Calculated results with some random noise added

1. monoclinic HfO2 (space group P21/c), S on O's site next to Ta on Hf's site: approximate DFT-HSE06 (remark: a level of S_O–Ta_Hf may be missing) ε(0/-1) − E$_v$ 5.47 eV
2. wurtzite GaN (space group P63mc), B on Ga's site next to Ca on Ga's site: approximate DFT-HSE06 ε(+1/0) − E$_v$ 0.63 eV
3. 4H-silicon carbide, substitutional vanadium on the Si site: approximate DFT-HSE06 ε(0/-1) − E$_v$ 2.27 eV
4. ordered Hf$_{0.5}$Zr$_{0.5}$O$_2$ (space group #7), (N$_\text{O}$–Al$_\text{Hf}$) defect complex, ordered mixed crystal: approximate DFT-HSE06 (remark: the host may rearrange around Al_Hf–N_O(+6); Al_Hf–N_O(+6) may not be converged; Al_Hf–N_O(+4) has rearranged away from the named sites) ε(+6/+4) − E$_v$ 1.26 eV
5. beta-silicon nitride, (V$_\text{N}$–Mg$_\text{Si}$) defect complex: approximate DFT-HSE06 ε(+1/-1) − E$_v$ 1.23 eV
6. aluminum nitride (AlN), (V$_\text{Al}$–B$_\text{Al}$) defect complex: approximate DFT-HSE06 (remark: B_Al–v_Al can rearrange into a lower defect) ε(-2/-3) − E$_v$ 2.6 eV
7. diamond (carbon), (Si$_\text{C}$–Ge$_\text{C}$) defect complex: approximate DFT-HSE06 ε(+1/0) − E$_v$ 0.51 eV
8. bixbyite indium oxide, Ca$_\text{In}$: approximate DFT-HSE06 ε(0/-1) − E$_v$ 0.58 eV
9. α-alumina, (Y$_\text{Al}$–C$_\text{O}$) defect complex: approximate DFT-HSE06 (remark: the host may rearrange around C_O–Y_Al(+2)) ε(+3/+2) − E$_v$ 1.77 eV
10. α-quartz SiO2 (space group P3221), Zr on Si's site next to interstitial Cu: approximate DFT-HSE06 ε(+2/+1) − E$_v$ 1.24 eV
11. rhombohedral lanthanum aluminate, (V$_\text{La}$–Mg$_\text{Al}$) defect complex: approximate DFT-HSE06 (remark: the host may rearrange around Mg_Al–v_La(+1); a lower state of Mg_Al–v_La(+1) may be missing; the host may rearrange around Mg_Al–v_La(0)) ε(+1/0) − E$_v$ 0.2 eV
12. beta-Ga2O3 (space group C2/m), C on O's site next to Hf on Ga's site: approximate DFT-HSE06 (remark: the host may rearrange around C_O–Hf_Ga(+2)) ε(+2/+1) − E$_v$ 1.84 eV